Estimates, from a fitted model

Columns: ML-estimated Debye temperature [kelvin]; ML-estimated melting point [K]; ML-estimated hardness [gigapascals]; ML-estimated atomic volume [Å³]
AgNiO$_4$V = 378 1284 5.3 11.82
AsRu$_3$Si$_2$ = 424 1755 10.3 13.64
Pb$_{0.8}$Sr$_{0.2}$Te = 171 1253 0.62 34.0
Eu$_2$Y$_3$MoAu$_2$O$_8$ = 299 1897 6.5 15.31
CaCr$_2$As$_2$ = 274 1530 3.85 18.70
Mo$_{0.16}$B$_{1.84}$ = 1043 2198 29.5 7.44
NdOs3Si = 288 2368 9.7 16.82
Ti$_2$NbC = 444 2207 8.4 14.34